Estimated by a model fitted to DFT

* Pm-3m BaMoO<sub>3</sub> (110)/Pm-3m NbIr<sub>3</sub> (110) junction: ML-estimated r2SCAN+rVV10 work of separation 2.8 J/m²
* P6<sub>3</sub>/m silicon nitride (0001)/P-3m1 magnesium chloride (0001) junction: ML-estimated r2SCAN+rVV10 work of separation 0.25 J/m²
* film of strontium (111) on ditantalum silicide (101): ML-estimated r2SCAN+rVV10 (remark: this method has passed no lab check, and failed one on pairs that react) work of separation 1.78 J/m²
* Pnma nickel germanide (001)/P4/mmm iron platinum (001) junction: ML-estimated r2SCAN+rVV10 work of separation 3.27 J/m²
* P6<sub>3</sub>/mmc lanthanum (0001)/P6/mmm LaCu<sub>2</sub> (0001) junction: ML-estimated r2SCAN+rVV10 work of separation 2.61 J/m²
* I41/amd WB(112) on Cmcm VB(010): ML-estimated r2SCAN+rVV10 work of separation 6.39 J/m²
* R-3m RbPrSe<sub>2</sub> (0001)/I-42d silver aluminum telluride (101) junction: ML-estimated r2SCAN+rVV10 work of separation 0.28 J/m²
* P6<sub>3</sub>/mmc technetium (10-11)/P6<sub>3</sub>mc aluminum nitride (11-20) junction: ML-estimated r2SCAN+rVV10 (remark: this method failed a lab check: work of separation) work of separation 2.71 J/m²
* I4<sub>1</sub>/amd yttrium disilicide (001)/I-4 zinc gallium telluride (100) junction: ML-estimated r2SCAN+rVV10 (remark: this method failed a lab check: work of separation) work of separation 0.4 J/m²
* Pnma Ir<sub>2</sub>Si (001)/Pmna PdP<sub>2</sub>O<sub>6</sub> (210) junction: ML-estimated r2SCAN+rVV10 (remark: this method failed a lab check: work of separation) work of separation 1.19 J/m²
* I-4 trinickel phosphide (110)/R-3m Bi<sub>2</sub>Te<sub>2</sub>Se (0001) junction: ML-estimated r2SCAN+rVV10 (remark: this method failed a lab check: work of separation) work of separation 0.84 J/m²
* Pm-3m Cu<sub>3</sub>Au (100)/I4/mmm Gd<sub>2</sub>BiO<sub>2</sub> (001) junction: ML-estimated r2SCAN+rVV10 work of separation 2.68 J/m²
* P-3m1 CaCd2P2(0001) on R-3m TlSbTe2(0001): ML-estimated r2SCAN+rVV10 work of separation 0.41 J/m²
* Fm-3m nickel (100)/Pnma BiCuS<sub>2</sub> (001) junction: ML-estimated r2SCAN+rVV10 (remark: this method failed a lab check: work of separation) work of separation 2.48 J/m²
* P4/mmm FeNi (001)/Ibam silicon disulfide (110) junction: ML-estimated r2SCAN+rVV10 (remark: this method failed a lab check: work of separation) work of separation 1.11 J/m²
* P4/mmm NbRu(110) on P-31c Ti3O(0001): ML-estimated r2SCAN+rVV10 work of separation 4.88 J/m²